Learned estimates of DFT results for real and hypothetical materials (not calculations)

Q: What does ML-hybrid DFT (HSE06) give for a (01-12)-oriented rhombohedral Al2Se2S surface (R-3m) (from the bulk band edges)?
A: The ionization potential is 6.70 eV.

Task: estimate the ML-r2SCAN+U result for a (100)-oriented monoclinic Rh5V2O12 surface (C2).
Answer: surface energy 1.16 J/m²

Task: estimate the ML-r2SCAN with HSE06 band edges result for a Ti3Pt5 contact to Cd2SeTe (110) (remark: this method failed a lab check).
Answer: electron barrier -0.17 eV

Q: What does ML-r2SCAN+rVV10 give for a NbC (100) [Fm-3m]/TiPtSn (110) [F-43m] junction, coincidence cell 2 (remark: this method failed a lab check)?
A: The work of separation is 2.13 J/m².